Machine-learning estimates, not calculations

Formula, Case, Theory, Binding energy (positive if they attract) (B_C(-1) + Se_Si(+1) → B_C–Se_Si(0)) [eV]
4H-SiC, B substituting for C and Se substituting for Si on neighbouring sites, ML-predicted HSE06, 1.52